# Predictions of a model fitted to DFT for materials that may not exist

We ran ML-r2SCAN on Sc3MnN4 in P2/m, No. 10 and found that its static εr is 36.8. When Tl2In3GaI6 in C2/m, No. 12 is calculated with ML-r2SCAN+rVV10, the hole effective mass is 0.33 m₀. We ran ML-r2SCAN+rVV10 with HSE06 band edges on the monoclinic La2SiO5(100)/orthorhombic SrCaGe(001) interface and found that its valence-band edge of the film above that of the substrate is -4.50 eV. We ran ML-r2SCAN on a neutral vacancy on the Ga sublattice (VGa) in Ca3Ga3Ge6SbIr2O26 in P-1, No. 2 (Ga-rich) and found that its E_f is 5.86 eV. When Cd2Ge2As3P in P-1, No. 2 is calculated with an ML model of an optimally tuned hybrid with spin-orbit coupling, the predicted band gap Eg is 0.74 eV. When CdMg2Se3 in Cmc21 is calculated with ML-TASK, the predicted band gap Eg is 3.79 eV. We ran ML-r2SCAN on Mo64Zr22Nb14 glass (remark: a learned potential made the glass) and found that its energy of formation is 0.22 eV per atom. We ran ML-r2SCAN+rVV10 on double-layer Nb2AgSe4 (remark: this method failed a lab check) and found that its work of separation W_sep is 0.413 J m⁻². When Zr3Si2 on SiGe(001) is calculated with ML-r2SCAN, the specific interfacial energy is 0.78 J m⁻². We ran ML-r2SCAN on CaUO4 in Cmmm and found that its hole effective mass is 2.36 m₀. When Zr6Pt2P in P-62m, No. 189 is calculated with ML-r2SCAN, the heat of formation is -0.90 eV per atom. When Li3Cu2Ag6Cl14 in P-4m2, No. 115 is calculated with ML-HSE06, the predicted band gap Eg is 0.00 eV. When Pd2As deposited on diamond(111) is calculated with ML-r2SCAN, the specific interfacial energy is 3.75 J m⁻². When Zr2VN3(010) surface in Immm, No. 71 is calculated with ML-RPBE, the ΔE_CH3* (RPBE) is 0.69 eV. When Ca5ZnO6(51-1) surface in C2/m, No. 12 is calculated with ML-r2SCAN+rVV10, the valence band maximum below the vacuum level is 4.36 eV. When CaZr0.25Ti0.75O3/LaScO3 on CaHfO3(001) is calculated with an ML model of a dielectric-dependent hybrid + SOC (remark: this method failed a lab check), the conduction-band edge of the second layer above that of the first layer is 2.38 eV. We ran ML-r2SCAN on Ni4Pt15Cu(111) surface in P4/mmm, No. 123 and found that its surface energy σ is 1.94 J m⁻². We ran ML-r2SCAN+rVV10 on Y(0001) on YOF(0001) (rhombohedral oxyfluoride structure) (remark: this method failed a lab check) and found that its W_sep is 0.78 J m⁻². We ran ML-r2SCAN+rVV10 with HSE06 band edges on Cr(110) on MgAl2O4(001) (spinel structure) and found that its Schottky barrier to the conduction band is 2.68 eV. We ran ML-r2SCAN on SrAu6Ge3 in R3, No. 146 and found that its shear modulus is 14.2 GPa. When BaMoN2 in P4/nmm, No. 129 is calculated with ML-r2SCAN, the K0 is 118 GPa. We ran ML-r2SCAN on MnB8Rh5W in Immm and found that its plasma energy ħω_p is 3.36 eV. We ran ML-r2SCAN+rVV10 on BaPdGa(121) surface in Imm2, No. 44 and found that its surface energy σ is 0.73 J m⁻². When TlScGeS4 in P2_1, No. 4 is calculated with ML-HSEsol, the predicted band gap Eg is 2.69 eV. When the tetragonal BaSrTi2O6(100) [perovskite (110)]/rhombohedral BiAlO3(11-20) interface is calculated with ML-r2SCAN+rVV10 with HSE06 band edges, the valence-band edge of the film above that of the substrate is -0.11 eV. We ran ML-r2SCAN with HSE06 band edges on a vacancy on the Cr sublattice (VCr) in Mg2Cr3TiS8 in R-3m, No. 166 (remark: further charges may be stable) and found that its acceptor level (-1/0) above Ev is 0.86 eV. When the (112) surface of Pd8Au2In in C2/m is calculated with ML-r2SCAN, the surface energy σ is 1.38 J m⁻². When a H interstitial (H_i) in CuMg2GaS4 in I-42m, No. 121 is calculated with ML-r2SCAN with HSE06 band edges (remark: further charges may be stable), the donor level (0/+1) above Ev is 1.63 eV. When Ga3Ni4Bi6Pt8 in Immm, No. 71 is calculated with ML-PBEsol, the ρ(300 K) is 35.1 μΩ cm. When amorphous As15Si12Se39S34 is calculated with ML-r2SCAN+D3 (remark: a learned potential made the glass), the predicted bandgap without tail states is 2.05 eV. We ran ML-r2SCAN+rVV10 on Ta(110)/B-ended W2B(001) (remark: this method failed a lab check) and found that its W_sep is 5.58 J m⁻². When the (10-10) surface of NbPtAl in P-62m is calculated with ML-r2SCAN, the work function is 4.33 eV.